Estimates, from a fitted model

ML-estimated Debye temperature [kelvins]
BaEr2MnO5 [Immm]: 350
SbNbSn: 300
cubic Al₂Zr₄O [Fd3̄m]: 360
LaRh₀.₂₅Cu₀.₇₅Ge: 270
orthorhombic LaOZn₂ [Cmcm]: 300
Lu₈BPt₄: 200
Fe₃YGe₂: 390
LaTa3Ge: 230